1. Ni3Sn3Pd2Au7 intermetallic (#187): ML-DFT-r2SCAN Drude plasma energy ħΩ_p 4.8 eV
2. Nb3PtC2 (P63/mmc): ML-DFT-r2SCAN Drude plasma energy ħΩ_p 4.3 eV
3. Ti6Be3Co2Si3Os4 (#166): ML-DFT-r2SCAN ħω_p (r²SCAN) 2.1 eV
4. scandium magnesium silver germanide Sc2MgAg4Ge3 (#115): ML-DFT-r2SCAN Drude plasma energy ħΩ_p 3.4 eV
5. Ir2Rh3Au4 (C2/m): ML-DFT-r2SCAN Drude plasma energy ħΩ_p 4.2 eV
6. VCo2Ga3 (P4/mmm): ML-DFT-r2SCAN Drude plasma energy ħΩ_p 2.9 eV
7. Zr2InBi2 intermetallic (#127): ML-r²SCAN+rVV10 Drude plasma energy ħΩ_p 2.7 eV
8. Cd6GaNiAg2GeRh (#1): ML-DFT-r2SCAN Drude plasma energy ħΩ_p 4.4 eV
9. Sr2Pd6Sn intermetallic (#164): ML-DFT-r2SCAN Drude plasma energy ħΩ_p 3.8 eV
10. Ta2Cr13 (P-1): ML-DFT-r2SCAN Drude plasma energy ħΩ_p 2.1 eV
11. Sc4GeTe3 (Cmmm): ML-r²SCAN, from the Fermi surface average plasma frequency 3.3 eV
12. KSc2V4Si8O24 (#12): ML-DFT-r2SCAN Drude plasma energy ħΩ_p 0.5 eV
13. NdAl2SiSe (Pm): ML-DFT-r2SCAN Drude plasma energy ħΩ_p 3.8 eV
14. Y4Ni3Au intermetallic (#25): ML-r²SCAN, from the Fermi surface average plasma frequency 3.8 eV
15. ruthenium gallium germanide Ru3GaGe2 (#19): ML-DFT-r2SCAN Drude plasma energy ħΩ_p 2.2 eV
16. Zr2Co2Fe (P4/mbm): ML-DFT-r2SCAN Drude plasma energy ħΩ_p 2.8 eV